Machine-learning estimates (not simulated directly)

With ML-r2SCAN+rVV10, we obtain for the (011) surface of Nb2Pt3 (Immm) a surface energy σ of 2.76 J/m^2.
With ML-r2SCAN+rVV10, we obtain for tetragonal LaPaSe4 (lanthanum protactinium selenide) (P4/mmm, #123) an average electron effective mass of 2.41 m0.
Calculations on Na3Li3La2Zn4S4O6 (P-1) with ML-r2SCAN yield an εs of 14.5.
Calculations on SiSrON glass (33.2 at.% Si, 2.1 at.% Sr, 56.9 at.% O and 7.8 at.% N) with ML-r2SCAN+rVV10 (remark: a learned potential made the glass) yield an E_form of -2.71 eV/atom.
Calculations on the In0.125Ga0.875As0.625P0.375/In0.5625Ga0.4375As0.375P0.625 heterojunction on a (001) Si0.25Ge0.75 substrate with ML-HSE06 + SOC (remark: this method failed a lab check) yield a valence band offset Ev(In0.125Ga0.875As0.625P0.375) − Ev(In0.5625Ga0.4375As0.375P0.625) of 0.01 eV.
With ML-r2SCAN+rVV10 with HSE06 band edges, we obtain for ML WSi2N4 contacted by IrO2(110) (remark: this method failed a lab check) a ΦBn of 2.16 eV.
With ML-r2SCAN with HSE06's shift, we obtain for yttrium silicon phosphorus oxide glass (Si/(Y+Si+P) = 0.34, P/(Y+Si+P) = 0.24) (remark: a learned potential made the glass; this method failed a lab check) a predicted Eg (Tauc) of 6.62 eV.
Calculations on Ga on Sr's site in Sr2Ac2O5 (Ima2) with ML-DD-RSH-CAM (remark: further charges may be stable) yield a (0/1+) CTL above the VBM of 4.33 eV.